Formula & Space group & Case & Theory & Result \\
\hline
Ca2Pd2Ge & Fdd2 & (110) surface & ML-RPBE & adsorption energy of N by RPBE 0.02 eV \\
Ag1 Al5 La1 & P4/mmm & (001) slab & an ML model of the study of adsorption in HSE06+D4 (starting from r²SCAN's structures) & adsorption energy of CO by HSE06+D4 -1.25 eV \\
Ni5 Sc1 & P6/mmm & (21$\bar{3}$1) slab & ML-r2SCAN meta-GGA & adsorption energy of C by r2SCAN 1.48 eV \\
Al14 Co6 Cu2 Fe3 La10 & Amm2 & (011) slab & ML-RPBE & adsorption energy of H by RPBE -0.72 eV \\
Br12 Ru1 Y7 & R$\bar{3}$ & (11$\bar{2}$0) slab & ML-RPBE & adsorption energy of H by RPBE -0.42 eV \\
Ca2 P3 Pt2 Ru2 & I$\bar{4}$m2 & (100) slab & an ML model of the study of adsorption in HSE06 (starting from r²SCAN's structures) & adsorption energy of OH by HSE06 -1.08 eV \\
As1 Au8 La2 & Amm2 & (010) slab & ML-RPBE & adsorption energy of CO by RPBE -0.35 eV \\
Zr3GaMo15N14 & Pm & (001) surface & an ML model of the study of adsorption in HSE06+D4 (starting from r²SCAN's structures) & adsorption energy of CO by HSE06+D4 -1.48 eV \\
Ge2 Mg3 Sr1 & C2/m & (110) slab & ML-RPBE & adsorption energy of H by RPBE -0.20 eV \\
Y6SbTe3PbS & C2/m & (100) surface & ML-r2SCAN meta-GGA & adsorption energy of Cl by r2SCAN -2.38 eV \\
Mg1 Ra1 Si1 & P4/nmm & (101) slab & ML-r2SCAN meta-GGA & adsorption energy of F by r2SCAN -2.54 eV \\
Ga5 Ni29 P5 & P4mm & (001) slab & ML-RPBE & adsorption energy of N by RPBE -0.26 eV \\
Co3 Ru2 W1 & P$\bar{3}$m1 & (0001) slab & an ML model of the study of adsorption in HSE06 (starting from r²SCAN's structures) & adsorption energy of Cl by HSE06 -1.36 eV \\
Ba2OsO3N & Cmcm & (110) surface & ML-r2SCAN meta-GGA & adsorption energy of OH by r2SCAN -0.93 eV \\
hexagonal close-packed tungsten & - & (10$\bar{1}$1) slab & ML-r2SCAN meta-GGA & adsorption energy of O by r2SCAN -2.18 eV \\
Na3Li4Cu9 & I4/mmm & (301) surface & an ML model of the study of adsorption in HSE06 (starting from r²SCAN's structures) & adsorption energy of N by HSE06 0.20 eV \\